Machine-learning estimates, not calculations

monoclinic HfO2, Ag_Hf-Ba_Hf pair / ML-estimated HSE06 / fixed-charge binding energy (q = 0): 1.52 eV